Output of a DFT surrogate for real and hypothetical materials:

Crystal; Symmetry; System; Theory; Remark; Result
In0.5Ga0.5As/Al0.6875Ga0.3125As0.875P0.125 on In0.3125Ga0.6875As(001); -; -; ML-HSE06 + spin-orbit coupling; this method failed a lab check; hole barrier from the first layer into the second 0.38 eV
glassy Al0.31Si0.3Hf0.21La0.18Ox; -; -; ML-r2SCAN+rVV10; a learned potential made the glass; Young's modulus 99 GPa
NbFeGe; P-62m; neutral Nb vacancy, Nb-rich; ML-r²SCAN; -; defect formation energy 2.26 eV
Zr2Ti4Ga12C15; Imm2; -; ML-r2SCAN, from the Fermi surface; -; mean plasma frequency 2.36 eV
amorphous SiO2/HfO2 gate stack with 75% Te–25% La oxide dipole layer; -; -; ML-r²SCAN; "a learned potential made the glass; this method failed a lab check; the HfO2 is largely crystalline"; threshold shift -0.728 V
junction between Al0.8125Ga0.1875As0.0625Sb0.9375 and AlAs1−xSbx (x = 0.875), coherently strained to (001)-oriented In0.25Al0.75Sb; -; -; ML-HSE06 + spin-orbit coupling; this method failed a lab check; hole barrier from the first layer into the second 0.09 eV
orthorhombic Cu5RhSc6; Cmmm; single Rh ↔ Sc site swap, charge: 0; ML-r²SCAN; -; energy to exchange two nearby atoms 2.08 eV
tetragonal Hg5Pt3Rh; P4/mmm; -; ML-HSE06; -; predicted band gap 0.00 eV
SrS; Fm-3m; (100) surface, from the bulk band edges; ML-HSE06; -; ionization potential 5.19 eV
rhombohedral EuO8P2Sr2; R-3m; -; ML-r2SCAN+rVV10; without LO-TO splitting; top optical phonon 1083 cm⁻¹
monoclinic B2CdCu2O6; P21/c; neutral vacancy on the B sublattice, B-rich conditions; ML-r2SCAN+U; -; defect formation energy 8.68 eV
TaZr on amorphous Al2O3 with 4.5 O/nm² between them; -; -; ML-r²SCAN; a learned potential made the glass; unrelaxed work of separation 2.79 J/m²
InSe monolayer/Ir(110); -; -; ML-r2SCAN+rVV10; -; unrelaxed work of separation 2.06 J/m²
Sr3MgTcO6; R-3c; -; ML-r²SCAN; -; mean electron mass 8.7 electron masses
amorphous SiO2/HfO2 gate stack with 75% Al–25% Ta oxide dipole layer; -; -; ML-r²SCAN; "a learned potential made the glass; this method failed a lab check; the HfO2 is largely crystalline"; threshold shift 0.147 V
bilayer SbAs3; -; -; ML-r2SCAN+rVV10; this method failed a lab check; work of separation 0.352 J/m²
Ga4Pd12PtAu; C2/m; -; ML-r²SCAN; -; plasma frequency 3.84 eV
K0.5Ag0.5NbO3/KTaO3 on KNbO3(001); -; -; an ML model of a dielectric-dependent hybrid + spin-orbit coupling; this method failed a lab check; hole barrier from the first layer into the second 0.46 eV
glassy As–Te–Se–S (12 at.% As, 4 at.% Te, 64 at.% Se and 20 at.% S); -; -; an ML model of a learned potential; -; density 3.81 g/cm³
tetragonal SSb4Sc5; I4/m; -; ML-r2SCAN+rVV10; -; predicted band gap 0.00 eV
tetragonal As2BaTi2(001) surface; I4/mmm; -; ML-r²SCAN; -; work function 1.53 eV
TiCu in contact with InGaAs2(001); -; -; ML-r²SCAN; -; interface energy -0.27 J/m²
Cmcm ScGe(010) contact on P42/mbc PdSe(001); -; -; ML-r2SCAN+rVV10 with HSE06 band edges; this method failed a lab check; electron barrier 0.15 eV
orthorhombic Ga15Ir8La10Rh12; Cmce; -; ML-r²SCAN; -; shear modulus 49 GPa